Estimated by a model fitted to DFT

{"compound": "HfZrO4", "space_group": "Pc", "system": "K on Zr's site next to Na on Hf's site, an ordered alloy", "method": "ML-estimated DFT-HSE06", "remark": "shallow levels aren't counted", "(−/2−) charge transition level below the CBM [eV]": 4.28}
{"compound": "monoclinic HfO2", "system": "C_O–W_Hf", "method": "surrogate DFT-HSE06", "remark": "shallow levels aren't counted", "(2−/3−) charge transition level above the VBM [eV]": 5.64}
{"compound": "ZB GaAs", "system": "Sb_Ga–Be_i", "method": "ML-DFT-HSE06", "complex binding energy (energy released on pairing) for (Sb_Ga–Be_i)^+ formed from Sb_Ga^2+ + Be_i^0 + e⁻ [eV]": 0.41}
{"compound": "C-type Y2O3", "system": "interstitial oxygen neighboring vanadium in an interstitial position", "method": "ML-estimated DFT-HSE06", "complex binding energy (energy released on pairing) for (O_i–vanadium_i)^3+ formed from O_i^0 + vanadium_i^3+ [eV]": 0.33}
{"compound": "bixbyite In2O3", "system": "interstitial carbon diffusion, -2 charge state", "method": "surrogate DFT-r2SCAN", "migration barrier [eV]": 2.09}
{"compound": "wurtzite GaN", "space_group": "P63mc", "system": "S on N's site next to Ti on Ga's site", "method": "surrogate DFT-HSE06", "remark": "shallow levels aren't counted", "(2+/+) charge transition level above the VBM [eV]": 2.01}
{"compound": "cuprite Cu2O", "system": "interstitial tungsten diffusion, +2 charge state", "method": "ML-estimated DFT-r2SCAN", "migration barrier [eV]": 0.99}
{"compound": "zinc-blende ZnTe", "system": "Al_Zn–Sr_Zn", "method": "ML-DFT-HSE06", "complex binding energy (energy released on pairing) for neutral defects [eV]": 0.1}